| compound | space group | theory | band gap E$_g$ including spin-orbit coupling (r2SCAN) [eV] |
|---|---|---|---|
| SrMnBr$_2$Cl$_2$ | P$\bar{1}$ | ML-r2SCAN + spin-orbit coupling | 4.2 |